Rough figures, taken from calculations and perturbed at random.

The approximate DFT-r2SCAN upper bound for the barrier height of long-range 3-D migration for K diffusing interstitially in orthorhombic yttrium fluoride (Pnma, charge state +1) is about 1.4 eV.
Density functional theory with approximate DFT-r2SCAN puts the upper bound for the barrier height of long-range 3-D migration for Zn diffusing interstitially in 4H-silicon carbide (P6₃mc, charge state 0) at 1.20 eV.
Density functional theory with approximate DFT-r2SCAN puts the two-dimensional migration barrier ΔEm in the (2 0 1̄) plane (upper limit) for Au diffusing interstitially in θ-aluminum oxide (C2/m, charge state +1) at about 2.4 eV.
The short answer is that the approximate DFT-r2SCAN upper bound for the barrier height of long-range 3-D migration for Pd diffusing interstitially in polar orthorhombic hafnia (Pca2₁, charge state 0) is 2.51 eV.
Here the upper bound for the barrier height of long-range 3-D migration for He migration by the interstitial mechanism in AlN (P63mc, wurtzite, charge 0) is given by approximate DFT-r2SCAN as about 1.71 eV.
For He diffusing interstitially in orthorhombic nickel monosilicide (Pnma), approximate DFT-r2SCAN gives the two-dimensional migration barrier ΔEm in the (1 0 0) plane (upper limit) as about 0.9 eV.
Note that the approximate DFT-r2SCAN two-dimensional migration barrier ΔEm in the (1 0 0) plane (upper limit) for diffusion of the Zr_Al-V_Al complex in θ-aluminum oxide (C2/m, charge state -2) is 3.1 eV.
Approximate DFT-r2SCAN | Ga migration by the interstitial mechanism in Al2O3 (C2/m, θ-phase, charge +3) | upper bound for the barrier height of long-range 3-D migration | 1.40 eV
Property: upper bound for the barrier height of long-range 3-D migration; system: Si diffusing interstitially in rutile germania (P4₂/mnm, charge state +4); approximate DFT-r2SCAN value: 1.5 eV.
Density functional theory with approximate DFT-r2SCAN puts the two-dimensional migration barrier ΔEm in the (0 1 0) plane (upper limit) for Pd migration by the interstitial mechanism in HfO2 (Pca21, polar orthorhombic, charge 0) at 1.3 eV.
If you need the upper bound for the barrier height of long-range 3-D migration for Zr diffusing interstitially in wurtzite aluminum nitride (P6₃mc, charge state +4) (remark: In r2SCAN a form with the displaced host atom further from the guest, or the host further rearranged, lies up to 0.6 eV below the lowest compact form), approximate DFT-r2SCAN gives about 2.4 eV.
